According to an ML model of the study of adsorption in HSE06 (starting from r2SCAN's structures), the (103) surface of Sc3AsSe (P4/nmm) has an E_ads(H) from HSE06 of -1.18 eV.

According to ML-r2SCAN+rVV10, I4/mmm Dy2O2Te(102) on P4/mmm MnPt(110) (remark: this method failed a lab check) has a work of interfacial separation of 1.56 J/m^2.

At the ML-r2SCAN+U level, Ni2Mn2AlF11 (P32) shows a formation energy of -2.91 eV per atom.

At the ML-DFT-r2SCAN level, Rh2 Sc4 Si2 Zn1 Zr3 (P4/mmm, tetragonal) shows a bare plasma frequency ωpl of 2.85 eV.

According to ML-DFT-r2SCAN, the (010) face of Nb1 Ni4 V1 (C2/m, monoclinic) has an E_vac − EF of 4.64 eV.

According to ML-r2SCAN+rVV10, melt-quenched amorphous C57H37La6 (1.763 g/cc) (remark: a learned potential made the glass) has a formation energy per atom (E_form) of 0.01 eV per atom.

According to ML-DFT-r2SCAN, Al2 Mg3 Zr1 (P-3m1, trigonal) has a formation energy of -0.14 eV per atom.

At the ML-r2SCAN+rVV10 level, C15H11AsOS2 (Cc, monoclinic) shows a modulus of rigidity of 4.67 GPa.

At the ML-r2SCAN+U level, Mn2 O5 W1 (P-1, triclinic) shows a hole effective mass mh* of 6.0 m₀.

At the ML-DFT-r2SCAN level, H1 K2 N1 O7 S2 (P2_1/c, monoclinic) (temperature: 300) shows an isotope-pure κph at T = 300 K, averaged over directions (BTE, r2SCAN) of 0.75 W/mK.

According to ML-DFT-HSE06, Li3 O15 Rb1 Re2 Ru2 (P1, triclinic) has an estimated band gap of 2.44 eV.

According to ML-DFT-r2SCAN, B1 Ga2 Rh6 (P4/mmm, tetragonal) has an estimated band gap of 0.00 eV.